ML estimates for real and hypothetical materials (not calculations)

Compound, Space group, System, Functional, Remark, Result
(010) orthorhombic RbSeCN surface, "Pnma, no. 62", from the bulk band edges, ML-HSE06, -, valence band maximum below the vacuum level 5.9 eV
zinc tin phosphide (100) [I-42d]/zirconia(11-1) [P2_1/c], -, -, ML-r2SCAN+rVV10 with HSE06 band edges, -, valence band step from the substrate to the film 3.0 eV
La3PtCu, C2/m, (113) surface, ML-r²SCAN, -, surface energy γ 0.8 J/m^2
InGaP2(001) with a ScGa2 overlayer, -, -, ML-r²SCAN, -, interfacial energy per unit area (γ_int) 0.1 J/m^2
"Ga0.75In0.25P/gallium nitride heterojunction, strained to ZnO (0001)", -, -, ML-HSE06 + SOC, this method failed a lab check, conduction band step from the first layer to the second layer -0.1 eV
rhombohedral V3Ta2Ge, "R-3m, no. 166", "Va_Ge migration, path: the easiest", ML-r2SCAN on a learned potential's paths, -, migration energy ΔEm 1.7 eV
Sb2Te2O, R-3m, at 300 K, ML-r2SCAN+rVV10, -, isotopically pure lattice thermal conductivity 1.9 W/m·K
(110) monoclinic WBaRaO5 surface, "C2/m, no. 12", -, ML-r²SCAN, -, valence band maximum below the vacuum level 4.5 eV
aluminum nitride (0001) with a niobium monoboride overlayer, -, -, ML-r²SCAN, -, interfacial energy per unit area (γ_int) 3.1 J/m^2
a-SiO2/a-HfO2 (oxide layer: 75% Th + 25% Ca), -, -, ML-r²SCAN, a learned potential made the glass; this method failed a lab check; the HfO2 is largely crystalline, Vt shift -0.54 V
(001) tetragonal Bi4ZnMgBa2 surface, "I-4m2, no. 119", -, ML-r2SCAN+rVV10, -, surface energy γ 0.7 J/m^2
BeNb5Tc2PdO12, Imm2, -, ML-r²SCAN, -, plasma frequency 1.5 eV
(0001) rhombohedral Ra2SbCl surface, "R-3m, no. 166", -, ML-r2SCAN+rVV10, -, valence band maximum below the vacuum level 3.5 eV
two-layer SnLu2Te4 slab, -, -, ML-r2SCAN+rVV10, this method failed a lab check, interfacial work of separation 0.30 J/m^2
Ba5Ta4O15(0001) [P-3m1] with an actinium oxide (0001) [P-3m1] overlayer, -, -, ML-r2SCAN+rVV10, this method failed a lab check, separation work 0.8 J/m^2
β-Ga2O3(-201) with an Ag3Sn overlayer, -, -, ML-r2SCAN with HSE06 band edges, this method failed a lab check, electron barrier height 0.7 eV
potassium tetrafluoroaluminate (001) [P4/mbm]/molybdenum diselenide (0001) [P6_3/mmc], -, -, ML-r2SCAN+rVV10 with HSE06 band edges, -, valence band step from the substrate to the film -2.8 eV
tetragonal TaCO4, "I4_1/amd, no. 141", -, ML-r²SCAN, without LO-TO splitting, highest phonon wavenumber at q = 0 (without LO–TO splitting) 1323 cm-1
trigonal ScMg2O6, "P-31m, no. 162", -, ML-r2SCAN+U, -, G 66 GPa
a-SiO2/a-HfO2 (oxide layer: 75% Gd + 25% In), -, -, ML-r²SCAN, a learned potential made the glass; this method failed a lab check; the HfO2 is largely crystalline, Vt shift -0.37 V
"Cd0.3125Hg0.6875Te/Cd0.5625Hg0.4375Te heterojunction, strained to MgTe (001)", -, -, ML-HSE06 + SOC, this method failed a lab check, valence band step from the second layer to the first layer 0.1 eV
rhombohedral TiHTeI, "R3m, no. 160", -, ML-HSE06, -, estimated band gap 1.5 eV
orthorhombic Al4B2P, "Pnma, no. 62", -, ML-r²SCAN, -, estimated band gap 0.0 eV
(12-32) rhombohedral ZnGaSb12Pt3Rh3 surface, "R-3m, no. 166", -, ML-r²SCAN, -, work function Φ 4.6 eV